Estimated by a model fitted to DFT

[surrogate HSE] zinc-blende InP (F-43m), Ca on In's site next to a vacancy of In (remark: shallow levels aren't counted): transition level above valence band (-2/-3) = 1.03 eV
[estimated HSE] alpha-Al2O3, Sn_Al–V_Al center: binding energy (positive if they attract) (Sn_Al(+1) + v_Al(-1) → Sn_Al–v_Al(0)) = 1.19 eV
[surrogate HSE] hexagonal GeO2, P_Ge–S_O center: binding energy (positive if they attract) (Fermi level at mid-gap) = -0.08 eV
[ML-estimated HSE] diamond-cubic Ge, S_Ge–Te_Ge center: binding energy (positive if they attract) (between neutral defects) = 1.67 eV
[estimated HSE] ordered Hf0.5Zr0.5O2 (Pc), Mn_Hf–Na_Hf center, ordered mixed crystal (remark: shallow levels aren't counted): transition level above valence band (+2/+1) = 0.58 eV
[surrogate HSE] α-quartz SiO2 (P3_221), Nb_Si–Sn_Si center: binding energy (positive if they attract) (Nb_Si(-1) + Sn_Si(0) → Nb_Si–Sn_Si(-1)) = 0.94 eV
[ML-HSE] β-Si3N4, Lu_Si–Si_i center: binding energy (positive if they attract) (Lu_Si(-1) + Si_i(+1) → Lu_Si–Si_i(0)) = 1.16 eV
[ML-HSE] baddeleyite-type HfO2, Ca_Hf–C_i center: binding energy (positive if they attract) (Ca_Hf(-2) + C_i(+4) → Ca_Hf–C_i(+2)) = 2.74 eV